Formula & Functional & Remark & Result \\
\hline
AlN/In0.1875Al0.375Ga0.4375N on GaN(10−10) & ML-HSE06+SOC & this method failed a lab check & CBO (second layer relative to the first layer) -1.3 eV \\
Fe(110)/ML PbI$_{2}$ & ML-r²SCAN+rVV10 & - & energy per unit area to separate the interface into unrelaxed slabs 1.3 J/m2 \\